# Learned estimates of DFT results for possibly hypothetical materials (not first-principles results)

When cesium lanthanum yttrium selenide (Cs4La3YSe8) in R-3m is calculated with ML-HSE06 hybrid DFT, the estimated energy band gap is 2.8 eV.
We ran ML-HSE06 hybrid DFT on yttrium chromium fluoride (YCrF6) in Pmma and found that its estimated energy band gap is 5.5 eV.
We ran ML-HSE06 hybrid DFT on CuHAsO3·2H2O in P212121 and found that its estimated energy band gap is 4.3 eV.
We ran ML-DD-r2SCANH with spin-orbit coupling on LiYC2N4 in P2_1/m and found that its estimated energy band gap is 5.5 eV.
When indium lithium vanadium fluoride (In2LiVF6) in Fm-3m is calculated with ML-HSE06 hybrid DFT, the estimated energy band gap is 3.0 eV.
We ran ML-HSE06 hybrid DFT on Sn2TeS6 in P-31m and found that its estimated energy band gap is 1.4 eV.
When Mn3Fe3O10F6 in Cc is calculated with ML-HSE06 hybrid DFT, the estimated energy band gap is 1.3 eV.
When SnHg7Mg16Se8S16 in Pm is calculated with ML-HSEsol, the estimated energy band gap is 1.3 eV.
When LuZnBePO4F4 in I-4m2 is calculated with ML-HSE06 hybrid DFT, the estimated energy band gap is 6.7 eV.
When yttrium gallium selenide (Y6GaSe4) in Cmcm is calculated with ML-HSE06 hybrid DFT, the estimated energy band gap is 0.0 eV.
When manganese iridium oxide (Mn2IrO6) in P-1 is calculated with ML-HSE06 hybrid DFT, the estimated energy band gap is 0.8 eV.
We ran ML-HSE06 hybrid DFT on praseodymium hafnium fluoride (PrHf3F15) in R3m (remark: 4f levels left out) and found that its estimated energy band gap is 9.1 eV.